Approximate values from a learned model for materials that may not exist

Q: What does ML-HSE06+SOC give for In0.5625Ga0.4375As0.75Sb0.25/In0.5Al0.3125Ga0.1875As on In0.5Al0.5As(001) (remark: this method failed a lab check)?
A: The hole barrier from the first layer into the second is 0.53 eV.